largely disordered Tl3Ni/a-Al2O3, with 2 O/nm² at the interface
functional: ML-r2SCAN
remark: a learned potential made the glass
work per unit area to separate the interface without relaxation: 1.15 J/m²

Ni3Cr/a-Al2O3
functional: ML-r2SCAN
remark: a learned potential made the glass
work per unit area to separate the interface without relaxation: 1.63 J/m²

crystalline MoTaN2/a-Al2O3
functional: ML-r2SCAN
remark: a learned potential made the glass
work per unit area to separate the interface without relaxation: 1.25 J/m²

Ru3Pt on amorphous HfO2
functional: ML-r2SCAN
remark: a learned potential made the glass
work per unit area to separate the interface without relaxation: 1.91 J/m²

BeTa on amorphous SiO2
functional: ML-r2SCAN
remark: a learned potential made the glass
work per unit area to separate the interface without relaxation: 2.29 J/m²

crystalline PdRu/a-SiO2
functional: ML-r2SCAN
remark: a learned potential made the glass
work per unit area to separate the interface without relaxation: 0.53 J/m²

largely disordered AlHf/a-HfO2, with 7 O/nm² at the interface
functional: ML-r2SCAN
remark: a learned potential made the glass
work per unit area to separate the interface without relaxation: 3.11 J/m²

Ru3Nb/a-HfO2
functional: ML-r2SCAN
remark: a learned potential made the glass
work per unit area to separate the interface without relaxation: 2.43 J/m²

crystalline ZrN on amorphous Al2O3
functional: ML-r2SCAN
remark: a learned potential made the glass
work per unit area to separate the interface without relaxation: 1.80 J/m²

Nb3Re on amorphous Al2O3
functional: ML-r2SCAN
remark: a learned potential made the glass
work per unit area to separate the interface without relaxation: 2.79 J/m²

AuRe/a-Al2O3, with 2 O/nm² at the interface
functional: ML-r2SCAN
remark: a learned potential made the glass
work per unit area to separate the interface without relaxation: 1.33 J/m²

Lu3Fe/a-HfSiO4
functional: ML-r2SCAN
remark: a learned potential made the glass
work per unit area to separate the interface without relaxation: 2.95 J/m²

crystalline Zr3HfC4 on amorphous SiO2
functional: ML-r2SCAN
remark: a learned potential made the glass
work per unit area to separate the interface without relaxation: 1.08 J/m²

InTi/a-SiO2
functional: ML-r2SCAN
remark: a learned potential made the glass
work per unit area to separate the interface without relaxation: 0.37 J/m²

RuTi/a-HfSiO4
functional: ML-r2SCAN
remark: a learned potential made the glass
work per unit area to separate the interface without relaxation: 2.26 J/m²

largely disordered Lu3Pd on amorphous ZrO2
functional: ML-r2SCAN
remark: a learned potential made the glass
work per unit area to separate the interface without relaxation: 5.05 J/m²